Estimates, from a fitted model

ML-estimated static dielectric constant:
CdGaInO4 [R-3m], 10
Co2ErO5 [Pbam], 15
IO [F-43m], 6.0
BaO9Ti3Zr, 41
CdCu3O4, 12
CaCo0.92Ga0.16Zr0.2Si1.72O6, 9
As2CdO8Zn2, 9
Mg2Al2O5, 9
Nb4O11Sr, 54
La2MnO6Sn, 20
Ba0.76La0.24FeO2.71, 26
Ba2La3O14Sb3, 19
RbNbBi2O6, 55
KMnNO4, 6.9
BaTi0.07Hf0.93S3 [P4mm], 67
Ba2Mn2O7Zn, 15
Ba3O12Ta3Y, 30
KNiVTe4, 15
YFeTeO5, 16
LaNbO6Sn, 23
Gd4Zr(SeS)4, 25
INdO, 12
CrO6Yb2, 14
Br8H6Mg3S3Tl2, 9
O9Ta2Zn4, 14
PbSn0.5Pd0.5O3, 31
MnS4Y2, 12
Sr4GdB3O10, 11
GeHoNbO6, 19
CaZrSi3O9, 8
Ba5Nb1.92Os0.08Ta2O15, 32
InS3Yb, 16